{"compound": "SnS2O6F2", "space_group": "P21/c", "method": "ML-hybrid DFT (HSE06)", "electronic permittivity": 2.60}
{"compound": "CuAuS", "space_group": "Cmcm, #63", "method": "ML-DFT (r2SCAN)", "electronic permittivity": 9.9}
{"compound": "RaCr3O10", "space_group": "P21/c, #14", "method": "ML-r²SCANh", "electronic permittivity": 3.49}
{"compound": "CaB2TeO6", "space_group": "P21/c, #14", "method": "ML-DFT (r2SCAN)", "electronic permittivity": 3.58}
{"compound": "BiScSiO5", "space_group": "P21/c", "method": "ML-hybrid DFT (HSE06)", "electronic permittivity": 3.93}
{"compound": "P2S2O9", "space_group": "P213, #198", "method": "ML-DFT (r2SCAN)", "electronic permittivity": 2.46}
{"compound": "Ac2Bi2AsIrO11", "space_group": "Pna21", "method": "ML-hybrid DFT (HSE06)", "electronic permittivity": 5.12}
{"compound": "CaO2", "space_group": "C2/c, #15", "method": "ML-DFT (r2SCAN)", "electronic permittivity": 3.25}
{"compound": "GdIn(PO4)2", "space_group": "I-4m2", "method": "ML-hybrid DFT (HSE06)", "electronic permittivity": 3.12}
{"compound": "LiAgZn2F8", "space_group": "Cmmm, #65", "method": "ML-hybrid DFT (HSE06)", "electronic permittivity": 3.06}
{"compound": "La3Al2O10", "space_group": "P1, #1", "method": "ML-hybrid DFT (HSE06)", "electronic permittivity": 3.75}
{"compound": "Ca2VN3", "space_group": "Cmc21, #36", "method": "ML-DFT (r2SCAN)", "electronic permittivity by r2SCAN": 5.85}
{"compound": "C5H9NO2", "space_group": "P212121, #19", "method": "ML-DFT (r2SCAN)", "electronic permittivity by r2SCAN": 2.41}
{"compound": "BaCaB2O5", "space_group": "P21/c, #14", "method": "ML-DFT (r2SCAN)", "electronic permittivity": 2.92}
{"compound": "MgAu2S2", "space_group": "P3121", "method": "ML-r²SCAN+rVV10 and HSE06", "electronic permittivity": 7.06}
{"compound": "ZnGa2SnAs4", "space_group": "I-4", "method": "ML-r²SCAN and r²SCAN+rVV10", "electronic permittivity": 12.6}
{"compound": "Hf8Mg4Pb7O26", "space_group": "P1", "method": "ML-B3LYP", "electronic permittivity": 4.95}
{"compound": "Ag2Ga2SiO6", "space_group": "C2/m, #12", "method": "ML-DFT (r2SCAN)", "electronic permittivity": 4.16}
{"compound": "Rb3AsS4", "space_group": "Pnma", "method": "ML-DFT (r2SCAN)", "electronic permittivity by r2SCAN": 3.42}
{"compound": "Cu3MoTe4", "space_group": "P-43m, #215", "method": "ML-r²SCAN and r²SCAN+rVV10", "electronic permittivity": 10.8}
{"compound": "CsAgIn2Cl8", "space_group": "P2/m, #10", "method": "ML-hybrid DFT (HSE06)", "electronic permittivity": 2.89}
{"compound": "Sr2ZnB6O12", "space_group": "P-1, #2", "method": "ML-DFT (r2SCAN)", "electronic permittivity": 2.68}
{"compound": "Sr2Pb2CuFeO6", "space_group": "Pmc21, #26", "method": "ML-hybrid DFT (HSE06)", "electronic permittivity": 5.23}
{"compound": "K2Ba2(SO3)Br4", "space_group": "P21/m", "method": "ML-hybrid DFT (HSE06)", "electronic permittivity": 2.76}